Learned estimates of DFT results for possibly hypothetical materials (not simulated directly):

AuPF6 (space group Ia-3) by ML-r2SCAN → mean electron effective mass 0.66 electron masses
BaF4Ge (space group P4/nmm) by ML-r2SCAN+rVV10 → mean electron effective mass 0.82 electron masses